Estimated by a model fitted to DFT

rhombohedral lanthanum aluminum oxide, Cu substitutional on La paired with a Mg substitutional on Al by surrogate HSE06 -> binding energy (positive if they attract) (Cu_La(+1) + Mg_Al(0) → Cu_La–Mg_Al(+1)) 0.97 eV
beta-Si3N4 (P63/m), Be on Si's site next to Mg on Si's site by ML-estimated HSE06 -> binding energy (positive if they attract) (Be_Si(-1) + Mg_Si(-1) → Be_Si–Mg_Si(-2)) 0.2 eV
HfSiO₄ (hafnium orthosilicate) (I4₁/amd), F substitutional on O paired with a W substitutional on Si by surrogate HSE06 -> binding energy (positive if they attract) (Fermi level at the valence band's top) -0.7 eV
ordered Hf₀.₅Zr₀.₅O₂ (Pc), Ca substitutional on Zr paired with a P substitutional on Zr, modeled as an ordered alloy by ML-HSE06 -> binding energy (positive if they attract) (Fermi level at the host's own trapped hole's level) 0.79 eV
beta-Ga2O3 (C2/m), La on Ga's site next to interstitial Cl by ML-estimated HSE06 -> binding energy (positive if they attract) (La_Ga(0) + Cl_i(-1) → La_Ga–Cl_i(-1)) 0.6 eV
4H-SiC (P63mc), Bi on Si's site next to Mg on C's site by surrogate HSE06 -> binding energy (positive if they attract) (Fermi level at mid-gap) 1.5 eV
c-indium sesquioxide, W substitutional on In paired with a W substitutional on In by ML-predicted HSE06 -> binding energy (positive if they attract) (W_In(+3) + W_In(+3) + 2 e⁻ → W_In–W_In(+4)) -0.97 eV
m-zirconium oxide, O vacancy paired with a N interstitial by estimated HSE06 -> binding energy (positive if they attract) (v_O(+2) + N_i(+3) → v_O–N_i(+5)) -0.12 eV